Surrogate-model predictions

Cmcm ScSi(010) on I41/amd YSi2(103) by ML-r2SCAN+rVV10 → W_sep 1.81 J m-2